# Approximate values from a learned model

ML-hybrid DFT (HSE06) run on amorphous As₁₄Ge₃₃Se₆Si₁₆Te₃₁ (remark: a learned potential made the glass) finished: predicted electronic gap not counting tail states = 1.5 eV
ML-DFT (r2SCAN) run on monoclinic In₃Sc₂Zn₃ (#6) finished: intrinsic resistivity at 300 K = 18 uOhm cm